Estimates for ideal, clean interfaces

formula, functional, remark, work of separation [J m-2]
R-3c Zr3O(0001) on Fm-3m NaCl(110), ML-estimated r2SCAN+rVV10, this method failed a lab check: work of separation, 0.74